According to ML-r2SCAN meta-GGA, cubic Ba6Nb3BS4O10 (space group P-43m) has a cell volume per atom of 19.8 Å3/atom. At the ML-DD-RSH-CAM level, Al on La's site in La2CdS4 (space group I-42d) (remark: further charges may be stable) shows a transition level ε(-1/0) measured down from the CBM of 0.41 eV. At the ML-r²SCAN+U shifted to the HSE06 gap level, monoclinic CrSb3(PO4)4 (space group Pm) shows a direct absorption onset at α = 1 μm⁻¹ of 3.75 eV. At the ML-r2SCAN meta-GGA level, monoclinic Sr7ZnSn3O3F22 (space group Cc) shows a mean vibrational frequency of 256 1/cm. At the ML-r2SCAN meta-GGA level, orthorhombic NbVPdRh (space group Pmmm) shows a smallest principal value of unscreened ħω_p of 4.34 eV. According to ML-r2SCAN meta-GGA, orthorhombic NbGa3Co13Ru4Rh3 (space group Immm) has a hyperbolic window width of 0.000 eV. According to ML-HSE06 hybrid DFT, the (301) facet of cubic TeO2 (space group Ia-3) (from the bulk band edges) has a CBM depth below vacuum of 2.72 eV. According to ML-r²SCAN+U, triclinic NiAl2O5 (space group P-1) has an energy separation to the next valence band of the same spin of 0.073 eV. According to ML-r2SCAN meta-GGA, triclinic CsC4O3Cl2H4I (space group P-1) has a summed IR intensity ΣI_IR of 8266 km/mol. According to ML-r2SCAN meta-GGA, tetragonal U2Co2Au5Ge4 (space group I4/mmm) has an E(lowest non-FM order) − E(FM) of -36 meV per magnetic atom. At the ML-r²SCAN shifted to the HSE06 gap level, Ca4Mg3F14 (space group P-62m) shows a direct absorption onset at α = 1 μm⁻¹ of 9.41 eV. At the ML-r2SCAN meta-GGA level, trigonal Al2In5NiRh4 (space group P3) shows an interband part of Im ε(ω) at a photon energy of 0.5 eV of 61. At the ML-r2SCAN meta-GGA level, Ba6ThO8 (space group Fm-3m) shows a cohesive energy including spin-orbit coupling of 5.71 eV atom⁻¹. According to ML-DFT (PBEsol), hexagonal EuPdIn (space group P-62m) has a cell volume per atom of 22.5 Å3/atom. According to ML-r²SCAN shifted to the HSE06 gap, Dy2O3 (space group Ia-3) has a long-wavelength index of refraction of 1.90. At the ML-r²SCAN+SOC level, orthorhombic RbZnCl3 (space group Cmcm) shows a valence-band spin-splitting energy of 0.00 meV. According to ML-r2SCAN meta-GGA, Cr2C (space group P-31m) has a C11 of 327 GPa. According to ML-r2SCAN meta-GGA, monoclinic Sr4Pd2Ga3 (space group C2/m) has a N(EF) of 0.486 per eV per atom. At the ML-r²SCAN+rVV10 level, rhombohedral Ba3SiTeSe5 (space group R-3c) shows a ρ of 5.03 g cm⁻³. According to ML-r²SCAN+rVV10, monoclinic Y8Sb4AsAu2S (space group Pm) has an incompressibility K of 75 GPa. At the ML-r2SCAN meta-GGA level, rhombohedral Nd2CoNi3P4 (space group R3) shows an interband part of Im ε(ω) at a photon energy of 2 eV of 16.3. At the ML-r2SCAN meta-GGA level, the (100) facet of orthorhombic LiNbO3 (space group Pbcm) (from the bulk band edges) shows a CBM depth below vacuum of 4.12 eV. According to ML-r²SCAN+rVV10, Sr4InGa3Cu4S3O9 (space group P-3) has an E(lowest non-FM order) − E(FM) of -14 meV per magnetic atom. At the ML-r2SCAN meta-GGA level, the (30-31) facet of hexagonal Cu2Ga2C (space group P63/mmc) shows a direction-averaged surface stress (tensile positive) of 0.54 N/m.